The numbers that follow are not calculations or measurements: all are machine-learned estimates of what the specified method would give. Some random noise has been added.

As for Sn(100) bonded to Ti-terminated Ti3SiC2(0001) with 6.2e14 F atoms per square centimetre in between (remark: not checked against measurements), the relaxed work of adhesion with ML-r2SCAN meta-GGA comes out at about 1.1 J m⁻².
[ML-HSE06 hybrid DFT] The pair binding energy (positive means attraction) for neutral defects for a pair made of S on the O site and a B interstitial defect (S_{O}–Bᵢ) in B4 zinc oxide is about -0.58 eV.
Result for an interstitial Fe atom located at the Ge(110)/ZrGe boundary (remark: an idealized interface), ML-r2SCAN meta-GGA level, segregation energy (negative when the best interface site is more stable than a site inside the semiconductor): -3.0 eV.
For a system consisting of gold incorporated on the indium sublattice paired with vanadium incorporated on the indium sublattice in cubic indium oxide, the ML-HSE06 hybrid DFT binding energy (positive if they attract) (between neutral defects) is 2.1 eV.
If ML-HSE06 hybrid DFT is used for the S-Ti pair (S(i)–Ti(i)) in α-germanium, the resulting binding energy (positive if they attract) (between neutral defects) is 1.4 eV.
The value we adopt for the ML-HSE06 hybrid DFT binding energy (positive if they attract) (between neutral defects) of the complex formed by a Br-for-Si substitution and an Au-for-Si substitution in zinc-blende Si0.5Ge0.5 (#216, an ordered alloy) is 1.0 eV.
Next is MoB2(01-12) coated with Ir(111), with 9.3 atoms/nm² of O at the boundary (remark: this method has passed no lab check, and failed one on pairs that react), where ML-r2SCAN+rVV10 puts the relaxed work of separation (impurity left on the energetically preferred surface) at 1.0 J m⁻².
The entry for Bi on the Si sublattice at the boundary between Si(001) and a film of LaGa2 (remark: an idealized interface) records the ML-r2SCAN meta-GGA best-site segregation energy as -1.24 eV.
[ML-HSE06 hybrid DFT] The E<sub>b</sub> (neutral pair from neutral constituents, positive if bound) for a selenium–zinc defect pair (Se<sub>N</sub>–Zn<sub>i</sub>) in wurtzite GaN (P6<sub>3</sub>mc) is about 0.0 eV.
The entry for the (La_Y + V_O) complex in C-type yttrium(III) oxide records the ML-HSE06 hybrid DFT pair binding energy (energy released on pairing) for neutral pair from neutral constituents as 0.95 eV.
System: a defect pair of Y at the Al position and Sb at the O position in rhombohedral LaAlO$_3$ (R-3c); functional: ML-HSE06 hybrid DFT; binding energy E$_b$ (energy cost of separating the pair) for neutral pair from neutral constituents: -0.6 eV.
With ML-HSE06 hybrid DFT, the interstitial detachment energy (cost of moving the added interstitial far from the cluster, all species neutral) for diamond-cubic Ge (Fd-3m) containing an extra Zr atom between lattice sites attached to the vacancy-centred Se4V cluster is 2.36 eV.
ML-HSE06 hybrid DFT | Hf_i–Ca_Ge in α-germanium | binding energy of the complex (neutral pair from neutral constituents, > 0 is attractive) | 2.3 eV
We report the ML-HSE06 hybrid DFT Eb (positive means attraction) for neutral pair from neutral constituents for sulfur incorporated on the silicon sublattice complexed with yttrium incorporated on the silicon sublattice (SSi–YSi) in zinc-blende SiGe (ordered arrangement of the alloy atoms) as 1.3 eV.
The short answer is that the ML-r2SCAN+rVV10 work of separation for the Sb(0001)/rutile-type TiO2(110) interface after the addition of 12.5 S atoms per square nanometre (remark: this method failed a lab check: a work of adhesion's change between two substrates) is 0.4 J m⁻².
For the interface between NiAl(110) and NiSi(111) containing 4.4 atoms of O per square nanometre (remark: this method has passed no lab check, and failed one on pairs that react), the relaxed separation work (lower of the values for leaving the impurity on the film or on the substrate) at the ML-r2SCAN+rVV10 level of theory is about 2.46 J m⁻².
The ML-r2SCAN+rVV10 prediction for the relaxed interfacial work of separation of the Pt(001)/MgO(110) stack with C at a coverage of 3/4 ML between the layers (remark: this method failed a lab check: a work of adhesion's change between two substrates) is 1.7 J m⁻².
In the case of the B_Si substitutional defect placed at the PtGe2-on-Si(001) interface (remark: an idealized interface), the interfacial segregation energy from ML-r2SCAN meta-GGA is -0.5 eV.
